Machine-learning estimates, not calculations

According to ML-predicted r²SCAN+rVV10, Fm-3m ThSe(100) on R-3c GaF3(11-20) (remark: this method failed a lab check: work of separation) has an interface separation energy of 1.89 J/m2.
According to ML-predicted r²SCAN+rVV10, tetragonal Ca4As2O(001)/cubic CaS(100) has an interface separation energy of 0.49 J/m2.